Machine-learning estimates, not calculations

| Formula | System | Method | Remark | Transition level above valence band (+1/0) [eV] |
|---|---|---|---|---|
| polar orthorhombic HfO2 | nearest-neighbor pair of interstitial Li and Y at a Hf site | estimated HSE06 | shallow levels aren't counted | 0.46 |